Neural-network predictions (not simulated directly).

Q: What does ML-r2SCAN+U and HSE06 give for vanadium(II) phosphate (V3(PO4)2) (space group P2_1/c)?
A: The static permittivity is 5.62.

Q: What does ML-r2SCAN and r2SCAN+rVV10 give for In3Si2Ag3GeSe12 (space group P222)?
A: The static permittivity is 10.0.

Q: What does ML-r2SCAN give for CaGa2P2 (space group P1)?
A: The static permittivity is 17.2.

Task: estimate the ML-r2SCAN and r2SCAN+rVV10 result for NSe2 (space group P1).
Answer: static permittivity 5.80

Q: What does ML-r2SCAN give for Ba5Zr2N6 (space group P-1)?
A: The static permittivity is 23.3.

Q: What does ML-r2SCAN and r2SCAN+rVV10 give for C6H4IN3 (space group P2_1/c)?
A: The static permittivity is 4.35.

Task: estimate the ML-r2SCAN+U and HSE06 result for KHPO3F (space group P2_1).
Answer: static permittivity 5.27

Task: estimate the ML-r2SCAN result for Ra(HF2)2 (space group Fddd).
Answer: static permittivity 8.0

Q: What does ML-r2SCAN and r2SCAN+rVV10 give for K2WO2S2 (space group C2/c)?
A: The static permittivity is 6.00.

Task: estimate the ML-r2SCAN and r2SCAN+rVV10 result for NdHfTlP2S (space group R-3m).
Answer: static permittivity 31.7

Q: What does ML-HSEsol give for Ca6Al3Si10As3P8 (space group P21/c)?
A: The static permittivity is 14.4.

Q: What does ML-r2SCAN give for InSb31O48 (space group P1)?
A: The static permittivity is 28.7.

Q: What does ML-r2SCAN+U, with HSE06's ε∞ give for NiPa2O6 (space group C2/m)?
A: The static permittivity is 22.9.

Task: estimate the ML-r2SCAN result for lanthanum borate (LaBO3) (space group R-3c).
Answer: static permittivity 17.4

Q: What does ML-r2SCAN, with HSE06's ε∞ give for Sr2VO3 (space group P-3m1)?
A: The static permittivity is 12.0.

Task: estimate the ML-r2SCAN and r2SCAN+rVV10 result for Rb2SrMg4Sb4 (space group P1).
Answer: static permittivity 12.5

Q: What does ML-r2SCAN give for Lu2Hf2O7 (space group C2/m)?
A: The static permittivity is 10.3.

Task: estimate the ML-r2SCAN and HSE06 result for Mg2Cu(AsO4)2 (space group C2/m).
Answer: static permittivity 6.9

Task: estimate the ML-r2SCAN+rVV10 result for Ga6Te5Se (space group P-1).
Answer: static permittivity 10.3

Task: estimate the ML-r2SCANh result for Cu2ScO4 (space group I41/a).
Answer: static permittivity 14.3

Q: What does ML-r2SCAN and r2SCAN+rVV10 give for Mg2OS (space group I-42d)?
A: The static permittivity is 6.7.

Q: What does ML-r2SCAN give for Au2(S2O5)(SO3)2 (space group C2/c)?
A: The static permittivity is 5.65.

Task: estimate the ML-r2SCAN result for Bi2Ge2HfSi2O13 (space group P312).
Answer: static permittivity 22.6

Task: estimate the ML-r2SCANh result for Ra3Ca3Cr2N8 (space group F222).
Answer: static permittivity 19.4